Predictions of a model fitted to DFT for possibly hypothetical materials (not first-principles results):

Calculations on the trigonal Ge₃N₄(10-10)/hexagonal WSe₂(0001) heterojunction, lattice match 2 with ML-r2SCAN+rVV10 with HSE06 band edges yield a valence offset (film less substrate) of -0.50 eV.
With ML-r²SCAN, we obtain for the calcium tantalum oxynitride (110) surface in #33 (from the bulk band edges) an ionization potential of 5.38 eV.
Calculations on dilute-limit Cu incorporation in iron in #229 with ML-r²SCAN yield a heat of solution from its element of 0.71 eV.
With ML-r²SCAN, we obtain for Co₂Sb₂Zr in #129 a plasma frequency of 2.89 eV.
With ML-r2SCAN+rVV10, we obtain for layered perovskite F₄K₂Mg a hole mass of 6.8 m_e.
Calculations on Va_Ca migration in grossite calcium dialuminate (ion charge: 2, path: the easiest) with ML-HSE06 on a learned potential's paths yield a migration barrier of 3.07 eV.
Calculations on the β-Ga₁.₂₅Al₀.₇₅O₃–β-AlGaO₃ heterointerface on β-In₀.₂₅Ga₁.₇₅O₃(001) with an ML model of a dielectric-dependent hybrid + spin-orbit coupling (remark: this method failed a lab check) yield an electron barrier from the first layer into the second of 0.25 eV.
With ML-HSE06 + spin-orbit coupling, we obtain for the Sn₀.₀₃₁₂₅Si₀.₉₆₈₇₅–Ge₀.₂₅Si₀.₇₅ heterointerface on Si(001) (remark: this method failed a lab check) an electron barrier from the first layer into the second of 0.08 eV.
Calculations on a tungsten-on-molybdenum substitution (WMo) in molybdenum diselenide in #194 (under the most favorable growth conditions for the defect) with ML-r2SCAN+rVV10 with HSE06 band edges (remark: further charges may be stable) yield a formation energy with Fermi level in mid gap of 0.02 eV.
With ML-r2SCAN0, we obtain for Ca₂₃Mn₈O₃₂Pd in #123 a formation energy of -2.85 eV per atom.
Calculations on AgGeLa₄O in #63 with ML-r²SCAN yield a formation energy of -1.21 eV per atom.
Calculations on the silver antimony selenide (112) surface in #123 with ML-r2SCAN+rVV10 yield a work function of 4.69 eV.
Calculations on S solute in Cu at 700 K with ML-r²SCAN yield a free energy of segregation to grain boundaries of -0.96 eV.
Calculations on Ba₄Bi₂GeSi₃ in #69 with ML-r²SCAN yield a predicted band gap of 0.00 eV.
With an ML model of a dielectric-dependent hybrid + spin-orbit coupling, we obtain for the β-Al₁.₂₅In₀.₅Ga₀.₂₅O₃–β-In₀.₅Al₁.₅O₃ heterointerface on β-Al₀.₅Ga₁.₅O₃(−201) (remark: this method failed a lab check) an electron barrier from the first layer into the second of 0.38 eV.
Calculations on HfSnO4 in P321 (temperature: 300) with ML-r²SCAN yield a mean lattice thermal conductivity with one isotope of each element at 300 K by the Boltzmann equation in r2SCAN of 11.7 W/(m K).